These calculated values have been blurred a little, so none is exact

Crystal & Symmetry & System & Method & Remark & Activation energy for migration (in all three dimensions) [eV] \\
\hline
CdTe & F-43m & Ru_i, q = +2, zinc-blende, unpaired electrons: 4 & approximate r2SCAN & The search reached its limit of time before it had tried every likely hop, so a lower path is likelier than usual & 0.7 \\